| crystal | symmetry | system | method | surface energy σ [J/m²] |
|---|---|---|---|---|
| Zn₂Si₂SbP₃(001) slab | C2, monoclinic | - | ML-r2SCAN meta-GGA | 0.8 |
| NdBr2Cl | Pm | (100) surface | ML-r2SCAN+rVV10 | 0.2 |
| Li₄CaP₂(011̄2) slab | R3̄m, rhombohedral | - | ML-r2SCAN meta-GGA | 0.7 |
| GdSiTl(112̄0) slab | P6₃/mmc, hexagonal | - | ML-r2SCAN meta-GGA | 0.7 |
| CuFe₅N₄(100) slab | Pmm2, orthorhombic | - | ML-r2SCAN meta-GGA | 1.2 |
| TaIr2AgSb2 | I-42d | (213) surface | ML-r2SCAN+rVV10 | 1.7 |
| Rb₃Bi₂I₆F₃(123̄2) slab | P3̄m1, trigonal | - | ML-r2SCAN+rVV10 | 0.2 |
| Ca₃SiO(321) slab | Pm3̄m, cubic | - | ML-r2SCAN+rVV10 | 1.2 |
| Li₄SrO(210) slab | Pmmm, orthorhombic | - | ML-r2SCAN meta-GGA | 0.4 |
| CoTeSn(111) slab | Pnma, orthorhombic | - | ML-r2SCAN meta-GGA | 0.7 |
| Mg₁₀O₇Sb₂(112̄0) slab | P3m1, trigonal | - | ML-r2SCAN meta-GGA | 0.9 |
| Ho₂Zr₂C₃(101̄) slab | C2/m, monoclinic | - | ML-r2SCAN meta-GGA | 1.6 |
| Be₃Co₂Si₃Ni₁₄Mo₃(313̄) slab | C2/m, monoclinic | - | ML-r2SCAN meta-GGA | 2.4 |
| Li₃Pd₂Tl₄(011̄1) slab | P3̄m1, trigonal | - | ML-r2SCAN meta-GGA | 0.5 |
| Th4Nb7VO28 | C2/m | (111) surface | ML-r2SCAN+rVV10 | 1.1 |
| ZrAu4 | Pnma | (210) surface | ML-r2SCAN meta-GGA | 1.2 |
| Mg₃Pt₃P₄(211) slab | Im3̄m, cubic | - | ML-r2SCAN meta-GGA | 0.7 |
| ZrTaNi₅BSb₄(110) slab | Cmc2₁, orthorhombic | - | ML-r2SCAN meta-GGA | 1.0 |
| Pr₄RhSn₈(101) slab | Pmm2, orthorhombic | - | ML-r2SCAN meta-GGA | 0.9 |
| AgAuGa | P-6m2 | (0001) surface | ML-r2SCAN meta-GGA | 0.7 |
| Fr₃TiF₇(110) slab | P4/mbm, tetragonal | - | ML-r2SCAN meta-GGA | 0.2 |
| HfZrCu₃(111) slab | Cmcm, orthorhombic | - | ML-r2SCAN+rVV10 | 2.2 |
| TiCrFe₄(101̄2) slab | P6₃mc, hexagonal | - | ML-DFT (PBEsol) | 3.2 |
| RhAl(210) slab | P4/mmm, tetragonal | - | ML-r2SCAN meta-GGA | 2.3 |